Surrogate-model predictions

Formula & Method & Remark & Ideal work of separation [J m⁻²] \\
\hline
orthorhombic NiGe(001) deposited on tetragonal TiAl$_{3}$(101) & ML-r2SCAN+rVV10 & - & 3.27 \\
rhombohedral KErS$_{2}$(10-14) deposited on cubic ThO$_{2}$(110) & ML-r2SCAN+rVV10 & - & 1.08 \\
orthorhombic SrRuO$_{3}$(010) deposited on tetragonal ZnAl$_{2}$Se$_{4}$(100) & ML-r2SCAN+rVV10 & this method failed a lab check: work of separation & 0.66 \\
rhombohedral CaCN$_{2}$(01-12) deposited on tetragonal ZnSb$_{2}$O$_{6}$(101) & ML-r2SCAN+rVV10 & - & 1.12 \\